# ML estimates for known or invented materials (not first-principles results)

ML-r2SCAN+rVV10 run on AlPS3 [#12] finished: electron effective mass m* = 0.48 m₀
ML-r2SCAN+rVV10 run on C19H13BrO3S [P-1] finished: electron effective mass m* = 7.7 m₀
ML-r2SCAN+rVV10 run on RbHg2AlTe4 [P21] finished: electron effective mass m* = 0.271 m₀
ML-r2SCAN+U run on ordered Mg0.5Zn0.5SnO3 [#65] finished: electron effective mass m* = 0.256 m₀
ML-r2SCAN+rVV10 run on Cs2BaThS4 [#43] finished: electron effective mass m* = 0.78 m₀
ML-r²SCAN run on K3CuSiH6 [#2] finished: electron effective mass m* = 0.79 m₀
ML-HSE06 + spin-orbit coupling run on Lu3O4 [#3] finished: electron effective mass m* = 0.56 m₀
ML-r²SCAN run on ordered Ga0.2Al0.8N [#160] finished: electron effective mass m* = 0.31 m₀